Estimates, from a fitted model

compound | ML-estimated band gap E_g [eV]
YMnPO = 0.88
LaMgAsS = 1.62
Ag₀.₄Na₀.₆ScO₂ = 4.10
RbSnAs = 0.59
Ag6FeSe3.8S0.2 = 0.65
Cd₀.₉₈Zn₀.₀₂Se = 1.74
RbY3S5 = 2.65
Ge₀.₈₇Sn₀.₁₃S = 1.50